Machine-learning estimates for materials that may not exist.

* Cu₂FeGeSe₄(0 1 0) in Pmn2₁, from the bulk band edges: ML-r²SCAN VBM depth below vacuum 4.97 eV
* K₃NaZn₂Sn₂(0 1 0) in Pm, from the bulk band edges: ML-r²SCAN VBM depth below vacuum 2.40 eV
* SnIrTe in P21/c, (100) surface, from the bulk band edges: ML-HSE06 VBM depth below vacuum 5.15 eV
* HgSe in Pbcn, (100) surface, from the bulk band edges: ML-HSE06 VBM depth below vacuum 5.82 eV
* SrCr₂(P₂O₇)₂(0 0 1) in P-1, from the bulk band edges: ML-r2SCAN+U VBM depth below vacuum 6.59 eV
* SrSeO₃(0 0 1) in P2₁/m, from the bulk band edges: ML-r²SCAN VBM depth below vacuum 5.88 eV
* NH₄Na₅Zn₄Sn₅Se₁₇(1 0 3) in I-4m2, from the bulk band edges: ML-HSE06 VBM depth below vacuum 5.72 eV
* ScAl₂N₃(1 3 0) in Immm, from the bulk band edges: ML-r²SCAN VBM depth below vacuum 4.00 eV
* Cd₂Mn(TeO₃)₂F₂(0 1 0) in P2/c, from the bulk band edges: ML-r²SCAN VBM depth below vacuum 5.49 eV
* Zn2InVN4 in Pmn21, (120) surface, from the bulk band edges: ML-r²SCAN VBM depth below vacuum 5.44 eV
* CsLiO(11-26) in R-3m, from the bulk band edges: ML-HSE06 VBM depth below vacuum 2.91 eV
* ISeO₃(0 0 1) in P-1, from the bulk band edges: ML-HSE06 VBM depth below vacuum 6.68 eV